Surrogate-model predictions

## P63/mmc V2AlC(0001) on Pm-3n Mo3Si(110)
ML-predicted r2SCAN+rVV10 results
work of separation: 5.01 J/m²

## NiB(111) [Cmcm] on NbIr₃(100) [Pm3̄m]
ML-predicted r2SCAN+rVV10 results
work of separation: 4.68 J/m²

## Cu₃Au(111)–YAlO₃(001) (orthorhombic perovskite type) interface
ML-predicted r2SCAN+rVV10 results
remark: this method failed a lab check: a work of adhesion's change between two substrates
work of separation: 1.06 J/m²

## Pcca BiGaO3(010) on R-3c IrF3(01-12)
ML-predicted r2SCAN+rVV10 results
work of separation: 0.77 J/m²